triclinic Sn8Te7S [#2], S monovacancy (V_S); ML-DD-RSH-CAM (remark: further charges may be stable); (0/-) charge transition level above the VBM: 0.2 eV
orthorhombic Ag2GeTe2S [#36], substitutional Co impurity at the Ge site (Co_Ge); ML-r²SCAN+rVV10 with HSE06 band edges (remark: further charges may be stable); (0/-) charge transition level above the VBM: 0.2 eV
orthorhombic calcium silver antimonide (CaAgSb) [#62], substitutional Fe impurity at the Ca site (Fe_Ca); ML-hybrid DFT (HSE06) (remark: further charges may be stable); (0/-) charge transition level above the VBM: 0.2 eV
tetragonal GaAgGeO4 [#82], O monovacancy (V_O); ML-hybrid DFT (HSE06) (remark: further charges may be stable); (0/-) charge transition level above the VBM: 2.9 eV
orthorhombic Be7C2N2 [#51], N on the Be site (N_Be); ML-r²SCAN with HSE06 band edges (remark: further charges may be stable); (0/-) charge transition level above the VBM: 1.2 eV
orthorhombic GeS2 [#43], substitutional Ga impurity at the Ge site (Ga_Ge); ML-hybrid DFT (HSE06) (remark: further charges may be stable); (0/-) charge transition level above the VBM: 0.8 eV
monoclinic barium gallium oxide (Ba4Ga2O7) [#14], substitutional K impurity at the Ba site (K_Ba); ML-r²SCAN with HSE06 band edges (remark: further charges may be stable); (0/-) charge transition level above the VBM: 1.0 eV
Zn4(P2S6)3 [C2/m], Cl on S's site; ML-DD-RSH-CAM (remark: further charges may be stable); (0/-) charge transition level above the VBM: 2.1 eV